Approximate values from a learned model for materials that may not exist.

We ran ML-r²SCAN on Al$_8$Ba$_3$Y in R3m and found that its transverse sound speed is 3.04 km/s.
We ran ML-r²SCAN+U on Au$_2$F$_8$Mn in P2$_1$/c and found that its transverse sound speed is 1.50 km/s.
When GdNb3O9 in C2/m is calculated with ML-r²SCAN, the transverse sound speed is 3.74 km/s.
When AgAl$_2$Co$_2$FeTi$_2$ in P$\bar{4}$m2 is calculated with ML-r²SCAN, the transverse sound speed is 3.54 km/s.
We ran ML-r²SCAN on Mg4ZnGa11Ni7 in Pmm2 and found that its transverse sound speed is 2.69 km/s.
We ran ML-r²SCAN on Al$_2$F$_5$H$_5$RaSr in P2$_1$/c and found that its transverse sound speed is 2.29 km/s.
When Ni2Ir2Cu in P63/mmc is calculated with ML-r²SCAN+rVV10, the transverse sound speed is 2.71 km/s.
We ran ML-r²SCAN on Ba$_2$MnNaO$_6$ in P$\bar{1}$ and found that its transverse sound speed is 2.52 km/s.
When CrPuRh$_2$Sn$_2$Y$_3$ in P4mm is calculated with ML-r²SCAN, the transverse sound speed is 2.23 km/s.
When Ba$_7$Br$_2$O$_{15}$Rh$_4$ in R$\bar{3}$m is calculated with ML-r²SCAN, the transverse sound speed is 2.25 km/s.
We ran ML-r²SCAN on AuNi$_3$ in Imm2 and found that its transverse sound speed is 2.19 km/s.
When CuInNb$_2$Ti$_3$ in C2/m is calculated with ML-r²SCAN, the transverse sound speed is 2.48 km/s.